Estimates, from a fitted model

Columns: ML-estimated thermal conductivity κ [W/(m K)]; ML-estimated enthalpy of formation from the elements [eV/at.]; ML-estimated polycrystalline bulk modulus [GPa]
CoAlO3 is 11.4 -2.36 237
As2 Cl3 F9 is 1.52 -1.67 8.0
K2Se3P4O20 is 2.61 -1.76 39.5
Cr1 Se3 Sr1 is 0.86 -1.24 54
Hf1 Sb1 Sc1 is 12.6 -0.83 89
Ca<sub>0.35</sub>Sr<sub>0.65</sub>F<sub>2</sub> is 3.74 -4.22 72
S3 Zn1 is 2.25 -0.45 29.8
Li<sub>3</sub>As<sub>0.6</sub>P<sub>0.4</sub>O<sub>4</sub> is 3.29 -2.38 64
H<sub>0.95</sub>Ag<sub>0.05</sub>InSe<sub>2</sub> is 1.73 -0.40 27.9
Ag6 Ge1 S3 Te1 is 0.218 -0.18 50
Ge2 Mn3 Te6 is 1.60 -0.34 28.3
K3 S3 Tl1 is 0.84 -1.00 18.5
As1 In1 S1 Se3 is 1.09 -0.32 21.8
P-1 Na7La3Se8 is 1.32 -1.68 34.6
Ce1 Cl1 N4 O8 is 1.65 -0.87 19.2
Mg1 O6 Sr2 Te1 is 3.50 -2.66 140
Tl<sub>3</sub>ZrS<sub>3.9</sub>Se<sub>0.1</sub> is 0.468 -0.91 27.5
As1 Ba1 F1 Pb1 S3 is 0.66 -1.41 28.5
Co12 P7 Pd2 is 3.54 -0.55 203
Ag1 Rb1 Se1 (Pnma) is 0.74 -0.80 25.9
Ni1 P1 Zr1 is 11.4 -1.21 169
Ni1 O3 Si1 is 7.1 -2.38 141
Hg0.1Mg0.9Te is 1.84 -0.96 38.3
Fe1 S2 Tl3 is 0.90 -0.35 25.4
Ca1 Ni2 O4 Zn1 is 5.6 -1.88 149
K3AgS2 is 1.46 -1.10 21.3
Cl1 Mg1 S2 Sb1 is 1.26 -1.11 36.1
Ag1 Ga5 S8 is 1.92 -0.85 48.5
Mg1 Pb1 Zr1 is 11.0 -0.35 73
Er1 Na1 O6 Ti2 is 1.94 -3.33 173
Bi1 Cs1 Mg1 is 1.97 -0.57 18.4
As2 Be1 Si1 is 63 -0.29 87